Estimates, from a fitted model

Columns: ML-estimated band gap [eV]; ML-estimated ion-clamped dielectric constant
TmV2B0.2Bi0.8O8 | 2.68, 4.71
Sr2Lu0.96La0.04NbO6 | 3.93, 4.21
Mg3BiCl3O3 | 3.80, 3.33
FeTi4(VO4)6 | 1.96, 4.71
Be2GaCl3O2 | 6.23, 2.69
Bi3Sb0.3P0.7O7 | 3.28, 4.87
AgS3Sb | 1.59, 8.6
Tb8Zr2Ag2Se8S9 | 1.69, 7.2
Ba2Hf1.03Ru0.97O6 | 1.27, 5.5
K2Si3FeSe8 | 2.06, 4.99
Mg2In2Te2S3 (P-3m1) | 2.34, 6.2
S0.03Se0.97 | 1.92, 8.5
BaIn2GeSe6 | 2.11, 6.5
VAg5As2S8 | 1.47, 7.7
Fe2P2S5 | 1.15, 9.3
Na2TeWO6 | 3.94, 3.52